README: all listed values are machine-learned estimates of what the stated method would give and should not be cited as calculations or measurements. Some random noise has been added.

Here the relaxed adhesion energy (work per area to split the interface, minimized over which surface keeps the impurity) for the Sc(0001)/CrB-type VB(111) interface after the addition of S at an areal density of 5.7 nm^-2 (remark: not checked against measurements) is given by ML-r2SCAN as 2.4 J/m2.
For the binding energy (neutral pair relative to its separate neutral parts, positive if bound) of interstitial Ru adjacent to the P-on-Al substitution in θ-Al2O3, ML-HSE06 yields about 2.4 eV.
For the defect-defect binding energy for the Pt interstitial and Si substituting for As in adjacent positions in the GaAs (F-43m) lattice (remark: all defects neutral), the ML-HSE06 value is 1.19 eV.
ML-r2SCAN puts the interfacial segregation energy (energy at the preferred interface site, taking the semiconductor interior as zero) for a single Pt interstitial where Na (bcc) meets Si(001) (remark: an idealized interface) at -1.8 eV.
System: an interstitial vanadium atom at the interface of Mo on Si(001) (remark: an idealized interface); functional: ML-r2SCAN; segregation energy (minimum dopant energy over interface sites minus its energy within the semiconductor): -2.2 eV.
This section concerns an interstitial Nb atom adjacent to the C-on-N substitution in wurtzite AlN, whose neutral-pair binding energy (positive when the pair is more stable than its separate neutral parts) in ML-HSE06 is about 5.45 eV.
The value we adopt for the ML-HSE06 defect-pair binding energy (all species neutral, positive for attraction) of the 1NN complex of a single Ti atom replacing Ge with an interstitial C atom in Ge is 2.1 eV.
For the separation energy per unit area (after relaxation, impurity kept on the side that minimizes the energy) for the Sn(100)/LaOBr(001) (matlockite structure) interface with an amount of B equivalent to 0.92 ML (remark: this method failed a lab check: a work of adhesion's change between two substrates), the ML-r2SCAN+rVV10 value is 0.4 J/m2.
Note on the nearest-neighbour configuration of substitutional Si and a single Ni interstitial in Ge (Fd-3m): pair stabilization energy (energy saved by combining two neutral defects into a neutral complex) with ML-HSE06 is 0.1 eV.
Estimated film-substrate work of separation (including relaxation, with the impurity remaining on the surface where it is more stable) for Pt(111) deposited over Si at 12.7 atoms per nm² on YOF(0001) (rhombohedral oxyfluoride structure) (remark: not checked against measurements) (ML-r2SCAN): 0.1 J/m2.
If you need the work of separation (relaxed separated slabs minus the joined interface, per unit area, with the impurity on its preferred side) for Pb(001) on TaSi2(10-11) (C40 structure) with B at 1.44 monolayer coverage between them (remark: this method has passed no lab check, and failed one on pairs that react), ML-r2SCAN+rVV10 gives 0.8 J/m2.
Note on the nearest-neighbour configuration of one F atom in an interstitial position and the Na-on-Ge substitution in SiGe, ordered as zinc blende (the real alloy is random) (remark: all defects neutral): defect-defect binding energy with ML-HSE06 is 1.92 eV.
Based on ML-r2SCAN, the relaxed separation work (lower of the values for leaving the impurity on the film or on the substrate) for LaAlO3(10-10) (rhombohedral perovskite structure) coated with Mo(110), with B at an areal density of 8.6 nm^-2 at the boundary (remark: not checked against measurements) is estimated at 0.9 J/m2.
For Mg(0001) on ZrC(001) (rock salt structure) with C at an areal density of 4.9 nm^-2 between them (remark: not checked against measurements), the relaxed separation work (lower of the values for leaving the impurity on the film or on the substrate) at the ML-r2SCAN level of theory is 2.0 J/m2.
For an extra vanadium atom between lattice sites at the buried interface of Ca2In (relaxed from COD 7222694)-covered Ge(110) (remark: an idealized interface), the interfacial segregation energy (energy at the preferred interface site, taking the semiconductor interior as zero) at the ML-r2SCAN level of theory is -1.3 eV.
